## Pnnm nickel diantimonide (101) on top of Cmcm aluminum titanate (010)
ML-r2SCAN+rVV10 results
remark: this method failed a lab check
work of separation: 0.39 J/m²

## Pm-3m strontium titanate (110) on top of C2/c yttrium orthosilicate (10-1)
ML-r2SCAN+rVV10 results
remark: this method failed a lab check
work of separation: 1.52 J/m²

## P213 PtAl(100) on top of P63/mmc CaIn2P2(0001)
ML-r2SCAN+rVV10 results
remark: this method failed a lab check
work of separation: 2.02 J/m²

## R-3c LaCuO3(11-20) on top of P63/mmc Nb2AlC(0001)
ML-r2SCAN+rVV10 results
remark: this method failed a lab check
work of separation: 6.08 J/m²

## Pm-3m CuAu3(111) on P63/mmc MoSe2(0001)
ML-r2SCAN+rVV10 results
remark: this method failed a lab check
work of separation: 0.68 J/m²

## Cmcm YGe(010) on top of Pnma strontium stannate (010)
ML-r2SCAN+rVV10 results
remark: this method failed a lab check
work of separation: 3.06 J/m²

## I4/mcm titanium diantimonide (101) on top of P-4m2 InGaP2(001) [zincblende (100)]
ML-r2SCAN+rVV10 results
remark: this method failed a lab check
work of separation: 1.15 J/m²

## Fd-3m YIr2(110) on Im-3m W(110)
ML-r2SCAN+rVV10 results
remark: this method failed a lab check
work of separation: 5.09 J/m²